Estimates from a network trained on simulations (not calculations)

We ran ML-r2SCAN+rVV10 with HSE06 band edges on 1L-ZrS$_2$ in contact with VN(100) (remark: this method failed a lab check) and found that its electron barrier is 0.31 eV.

When In0.625Al0.1875Ga0.1875P/In0.375Al0.625As on GaAs(001) is calculated with ML-HSE06 + SOC (remark: this method failed a lab check), the hole barrier from the first layer into the second is -0.36 eV.

When Ag(001) on Zr-ended CaZrO3(010) (orthorhombic perovskite structure) is calculated with ML-r2SCAN+rVV10 (remark: this method failed a lab check), the work of separation is 0.95 J/m².

When W alloyed with K (T = 800 K) is calculated with ML-r2SCAN meta-GGA, the free energy of segregation to grain boundaries is -2.69 eV.

We ran ML-r2SCAN meta-GGA on a LaRuAs$_2$(001) slab [Cmcm] and found that its surface energy is 0.94 J/m².

We ran ML-r2SCAN+D3 on amorphous Ge38Sc12Te50 (remark: a learned potential made the glass) and found that its formation energy is -0.16 eV/atom.

When Cl on O's site in Zn2BeO3 [Imm2] is calculated with ML-HSE06 hybrid DFT (remark: further charges may be stable), the transition level above valence band (+1/0) is 3.54 eV.

When a Pd$_6$AuAl$_2$(001) slab [Fmmm] is calculated with ML-RPBE, the adsorption energy of H by RPBE is -0.21 eV.